Approximate values from a learned model for possibly hypothetical materials (not simulated directly).

HfRu₂ [Fd-3m], migration of the ruthenium vacancy, path: the easiest by ML-r2SCAN on a learned potential's paths => migration energy barrier 1.44 eV
KCu₂AsS₃ [P-1], migration of the potassium vacancy, ion charge: 1, path: the easiest by ML-r2SCAN+rVV10 on a learned potential's paths => migration energy barrier 0.58 eV
Sr₂CaPN [P4/mmm], migration of the strontium vacancy, ion charge: 3, path: the easiest by ML-HSE06 on a learned potential's paths => migration energy barrier 0.75 eV
Li4TeS [P4/mmm], S migration by the interstitial mechanism, path: the easiest by ML-r2SCAN+rVV10 on a learned potential's paths => migration energy barrier 0.53 eV
Ba₂₇Zr₁₈Fe₄Ir₆ [Im-3], diffusion of interstitial barium, path: the easiest by ML-r2SCAN on a learned potential's paths => migration energy barrier 0.44 eV
C₃InO₆ [P4bm], diffusion of interstitial carbon, ion charge: 3, path: the easiest by ML-HSE06 on a learned potential's paths => migration energy barrier 0.87 eV
Sn3Te4 [R-3], Te migration by the vacancy mechanism, path: the easiest by ML-r2SCAN on a learned potential's paths => migration energy barrier 0.76 eV
RhTi₆S₁₂ [C2/m], migration of the sulfur vacancy, path: the easiest by ML-r2SCAN on a learned potential's paths => migration energy barrier 1.47 eV
Mn₅Ge₃ [C2/c], migration of the manganese vacancy, path: the easiest by ML-r2SCAN on a learned potential's paths => migration energy barrier 0.96 eV
BaAl2O4 [Pnma], Ba migration by the vacancy mechanism, charge: 2, path: the easiest by ML-HSE06 on a learned potential's paths => migration energy barrier 0.89 eV
RbHfAsS [R3m], diffusion of interstitial sulfur, path: the easiest by ML-r2SCAN on a learned potential's paths => migration energy barrier 0.48 eV
TlCu₂F₆ [C2/m], diffusion of interstitial thallium, path: the easiest by ML-r2SCAN on a learned potential's paths => migration energy barrier 0.31 eV